Estimates for ideal, clean interfaces

WS2(0001)/BaSb2O6(11-20) by surrogate r2SCAN+rVV10 → work of separation 0.31 J/m²
W5Si3(100)/CdUO4(010) by surrogate r2SCAN+rVV10 (remark: this method failed a lab check: work of separation) → work of separation 1.79 J/m²
Fm-3m Cu(111) on Cc Ga2Se3(010) by surrogate r2SCAN+rVV10 (remark: this method failed a lab check: work of separation) → work of separation 1.31 J/m²
Y2C(0001)/TeO3(01-12) by surrogate r2SCAN+rVV10 (remark: this method failed a lab check: work of separation) → work of separation 7.42 J/m²
W2B(001)/Au(110) by surrogate r2SCAN+rVV10 → work of separation 3.73 J/m²
P6/mmm MgB2(10-11) on Pm-3n Nb3Au(110) by surrogate r2SCAN+rVV10 → work of separation 4.15 J/m²
Li(100)/FeAl6(100) by surrogate r2SCAN+rVV10 → work of separation 1.82 J/m²
LiPb(11-20)/LuS(100) by surrogate r2SCAN+rVV10 → work of separation 0.82 J/m²
TiAl(001)/InGaN2(010) [wurtzite (10-10)] by surrogate r2SCAN+rVV10 (remark: this method failed a lab check: work of separation) → work of separation 3.73 J/m²
Pt2Si(101)/NbSe2(0001) by surrogate r2SCAN+rVV10 → work of separation 1.13 J/m²
Pd4Se(001)/CdCN2(01-12) by surrogate r2SCAN+rVV10 (remark: this method failed a lab check: work of separation) → work of separation 1.29 J/m²
CdO(100)/Tl2PtCl6(110) by surrogate r2SCAN+rVV10 → work of separation 0.35 J/m²
Zr5Si3(10-10)/VIr3(100) by surrogate r2SCAN+rVV10 → work of separation 5.72 J/m²
V6Si5(110)/Zr2InN(0001) by surrogate r2SCAN+rVV10 → work of separation 4.06 J/m²
orthorhombic CsPbBr3(010)/ScF3(100) by surrogate r2SCAN+rVV10 → work of separation 0.59 J/m²
ZrRh3(111)/MnAs(10-10) by surrogate r2SCAN+rVV10 → work of separation 2.83 J/m²
Ag(001) on a Ca-terminated orthorhombic perovskite-structured CaTiO3(010) substrate by surrogate r2SCAN+rVV10 (remark: this method failed a lab check: a work of adhesion's change between two substrates) → work of separation 0.72 J/m²
Mn2Au(001)/NbP(001) by surrogate r2SCAN+rVV10 → work of separation 4.59 J/m²
MoB(001)/Cr3Si(100) by surrogate r2SCAN+rVV10 → work of separation 5.41 J/m²
NiAl(110) on a spinel-structured MgAl2O4(001) substrate by surrogate r2SCAN+rVV10 (remark: this method failed a lab check: a work of adhesion's change between two substrates) → work of separation 0.62 J/m²
Ca3BiN(110)/Ba2BiSbO6(11-20) by surrogate r2SCAN+rVV10 → work of separation 0.82 J/m²
ScB2(10-11)/TiRu(110) by surrogate r2SCAN+rVV10 → work of separation 4.46 J/m²
trigonal Pr2O3(0001)/SiO2(101) [P41212] by surrogate r2SCAN+rVV10 → work of separation 2.28 J/m²
IrSi(011)/BaSe3(100) by surrogate r2SCAN+rVV10 (remark: this method failed a lab check: work of separation) → work of separation 1.16 J/m²